{"formula": "thallium magnesium oxide (Tl2MgO4)", "sg": "Cm", "xc": "ML-DFT (r2SCAN)", "modulus of rigidity [GPa]": 37.7}
{"formula": "Bi13As2", "sg": "Fm-3m", "xc": "ML-DFT (r2SCAN)", "modulus of rigidity [GPa]": 13.1}
{"formula": "BrO2BF4", "sg": "Cc", "xc": "ML-r2SCAN+rVV10", "modulus of rigidity [GPa]": 10.0}
{"formula": "MgRuCuGa", "sg": "Pmmm", "xc": "ML-DFT (r2SCAN)", "modulus of rigidity [GPa]": 72}
{"formula": "Sc2ZnGa9", "sg": "Cmc21", "xc": "ML-DFT (r2SCAN)", "modulus of rigidity [GPa]": 30.4}
{"formula": "Y2CoRu2 intermetallic", "sg": "Cmce", "xc": "ML-DFT (r2SCAN)", "modulus of rigidity [GPa]": 32.1}
{"formula": "MgGeGa", "sg": "P-6m2", "xc": "ML-DFT (r2SCAN)", "modulus of rigidity [GPa]": 16.7}
{"formula": "Ac3SbSe3", "sg": "R3c", "xc": "ML-DFT (r2SCAN)", "modulus of rigidity [GPa]": 31.0}
{"formula": "ScRhCuPt intermetallic", "sg": "Pmmm", "xc": "ML-DFT (r2SCAN)", "modulus of rigidity [GPa]": 74}
{"formula": "CaZnRuSi2", "sg": "P4/nmm", "xc": "ML-DFT (r2SCAN)", "modulus of rigidity [GPa]": 52}
{"formula": "Y10Sn4C3", "sg": "I4/mmm", "xc": "ML-DFT (r2SCAN)", "modulus of rigidity [GPa]": 54}
{"formula": "bismuth copper bromide (BiCu2Br6)", "sg": "P-31m", "xc": "ML-r2SCAN+rVV10", "modulus of rigidity [GPa]": 8.4}
{"formula": "CdSbTe2Cl", "sg": "P2_1/c", "xc": "ML-r2SCAN+rVV10", "modulus of rigidity [GPa]": 11.8}
{"formula": "yttrium scandium selenide (YSc6Se8)", "sg": "Fm-3m", "xc": "ML-DFT (r2SCAN)", "modulus of rigidity [GPa]": 49.0}
{"formula": "C9H25IN3NaO", "sg": "P-1", "xc": "ML-r2SCAN+rVV10", "modulus of rigidity [GPa]": 5.5}
{"formula": "yttrium nickel silicide (Y2Ni3Si)", "sg": "R-3m", "xc": "ML-DFT (r2SCAN)", "modulus of rigidity [GPa]": 53}
{"formula": "SrCa3In4Ga4 intermetallic", "sg": "R3m", "xc": "ML-DFT (r2SCAN)", "modulus of rigidity [GPa]": 30.3}
{"formula": "manganese iron oxide (MnFe2O5)", "sg": "Cc", "xc": "ML-DFT (r2SCAN)", "modulus of rigidity [GPa]": 93}
{"formula": "Ca2Mg12Pt7", "sg": "P-6", "xc": "ML-DFT (r2SCAN)", "modulus of rigidity [GPa]": 26.9}
{"formula": "Bi2CdAlLi4S2", "sg": "P2_1/c", "xc": "ML-DFT (r2SCAN)", "modulus of rigidity [GPa]": 18.6}
{"formula": "Rh4Ir4Cu2Ti5Lu5", "sg": "P4/mmm", "xc": "ML-DFT (r2SCAN)", "modulus of rigidity [GPa]": 65}
{"formula": "niobium cobalt boride (NbCo2B4)", "sg": "Immm", "xc": "ML-DFT (r2SCAN)", "modulus of rigidity [GPa]": 210}
{"formula": "Ca9Sn5", "sg": "R-3", "xc": "ML-DFT (r2SCAN)", "modulus of rigidity [GPa]": 23.2}
{"formula": "lithium dysprosium oxide (LiDy4O3)", "sg": "Pn-3m", "xc": "ML-DFT (r2SCAN)", "modulus of rigidity [GPa]": 51}
{"formula": "zinc vanadium telluride (Zn3VTe4)", "sg": "Cmmm", "xc": "ML-DFT (r2SCAN)", "modulus of rigidity [GPa]": 27.0}
{"formula": "barium bismuth indium oxide (BaBi2In2O7)", "sg": "P6_3mc", "xc": "ML-hybrid DFT (HSE06)", "modulus of rigidity [GPa]": 30.7}
{"formula": "Y10Ga3Co9P8Ir5", "sg": "P-6", "xc": "ML-DFT (r2SCAN)", "modulus of rigidity [GPa]": 77}
{"formula": "Bi(N3)3", "sg": "P-1", "xc": "ML-r2SCAN+D4", "modulus of rigidity [GPa]": 12.5}
{"formula": "samarium platinum phosphide (SmPt2P2)", "sg": "P4/nmm", "xc": "ML-DFT (r2SCAN)", "modulus of rigidity [GPa]": 44.8}
{"formula": "HfRu7", "sg": "P-6m2", "xc": "ML-DFT (r2SCAN)", "modulus of rigidity [GPa]": 136}
{"formula": "sodium beryllium indium selenide (NaBe2InSe4)", "sg": "P-42m", "xc": "ML-DFT (r2SCAN)", "modulus of rigidity [GPa]": 22.0}
{"formula": "lanthanum cerium palladium iodide (La7CePd4I8)", "sg": "Pc", "xc": "ML-r2SCAN+rVV10", "modulus of rigidity [GPa]": 12.7}